Q: What does ML-r2SCAN+rVV10 with HSE06 band edges give for a Na(110)/Hf-ended SrHfO3(010) stack?
A: The n-type barrier height is 0.9 eV.